A fitted model's guesses for materials that may not exist

Formula  Symmetry  Case  Theory  Remark  Result
Mo$_{4}$ON$_{2}$  C2/m  (20$\bar{1}$) surface plane  ML-RPBE  -  adsorption energy of COOH by RPBE -1.12 eV
RaSc2SiTe4Se2  Pnma  -  ML-r2SCAN meta-GGA  -  mean electron mass 0.79 m_e
TlCd$_{2}$Rb$_{2}$Cl$_{7}$  C2/m  -  ML-r²SCAN+rVV10  -  hole mass 1.81 m_e
Sr$_{2}$Ni$_{12}$Ta$_{7}$  Pnma  -  ML-r2SCAN meta-GGA  -  plasma frequency 1.94 eV
Zr$_{2}$Au$_{6}$Zn  P$\bar{3}$m1  -  ML-r2SCAN meta-GGA  -  plasma frequency 4.18 eV
bilayer Li2Pd(OH)6  -  -  ML-r²SCAN+rVV10  this method failed a lab check  work of separation 0.684 J/m²
Rb3Y12Cu18BiP6  R3m  -  ML-r2SCAN meta-GGA  -  plasma frequency 1.99 eV
Mn$_{2}$Cr$_{4}$Si$_{3}$Ni$_{17}$Ge$_{4}$  I4/m  -  ML-r2SCAN meta-GGA  -  predicted band gap 0.00 eV
SrTiN$_{2}$  P4/nmm  O incorporated on the N sublattice (O$_{N}$), in the growth regime where the defect forms most readily  ML-r²SCAN with HSE06 band edges  further charges may be stable  formation energy with Fermi level in mid gap -0.69 eV
amorphous Zn66In17Ga10W7 oxide  -  -  ML-r²SCAN+rVV10  a learned potential made the glass  formation energy -1.73 eV/atom
BaAl$_{2}$(P$_{2}$O$_{7}$)$_{2}$  P$\bar{1}$  Cr incorporated on the Al sublattice (Cr$_{Al}$)  ML-HSE06 hybrid DFT  further charges may be stable  transition level above valence band (+1/0) 0.97 eV
Hg$_{0.5625}$Zn$_{0.4375}$S–In$_{0.0625}$Ga$_{0.9375}$As$_{0.875}$P$_{0.125}$ heterointerface, pseudomorphic on GaAs(001)  -  -  ML-HSE06 + SOC  this method failed a lab check  electron barrier from the first layer into the second 0.81 eV
Al$_{0.625}$Ga$_{0.375}$As$_{0.4375}$P$_{0.5625}$–In$_{0.3125}$Al$_{0.25}$Ga$_{0.4375}$As heterointerface, pseudomorphic on GaAs(001)  -  -  ML-HSE06 + SOC  this method failed a lab check  electron barrier from the first layer into the second -0.05 eV
1L tin diselenide contacted by scandium (10$\bar{1}$0)  -  -  ML-r²SCAN+rVV10  -  unrelaxed work of separation 7.66 J/m²
NiZnGa$_{4}$  P4/mcc  -  ML-r2SCAN meta-GGA  -  bulk modulus 92 GPa
double-layer GeSb$_{2}$Te$_{4}$  -  -  ML-r²SCAN+rVV10  this method failed a lab check  work of separation 0.328 J/m²
amorphous Lu64H26P10 at 1.970 g/cm³  -  -  ML-r²SCAN+rVV10  a learned potential made the glass  Young's modulus 68 GPa
LiDyPd$_{2}$O$_{4}$  P4$_{2}$/mmc  (100) surface plane  ML-r2SCAN meta-GGA  -  surface energy 1.29 J/m2
interface between copper (111) and β-YF3-type yttrium fluoride (001)  -  -  ML-r²SCAN+rVV10 with HSE06 band edges  -  electron barrier 4.50 eV
SiAlLaYO$_{x}$N$_{y}$ glass (Si:Al:La:Y = 47:36:9:8, O:N = 67:33)  -  -  ML-r2SCAN meta-GGA  a learned potential made the glass  predicted gap with tail states 3.31 eV
Sn$_{0.56}$Sr$_{0.27}$Si$_{0.17}$O$_{1.73}$ glass  -  -  ML-r2SCAN meta-GGA  a learned potential made the glass  static dielectric constant 12.2
Ti$_{3}$S$_{3}$N$_{2}$  Cmcm  F incorporated on the S sublattice (F$_{S}$)  ML-HSE06 hybrid DFT  further charges may be stable  transition level above valence band (+1/0) 1.16 eV
K2CaUS4  P2/m  -  ML-r²SCAN+rVV10  -  predicted band gap 0.58 eV
interface between gold (111) and lithiophosphate-type lithium phosphate (010)  -  -  ML-r²SCAN+rVV10  this method failed a lab check  work of separation 0.54 J/m²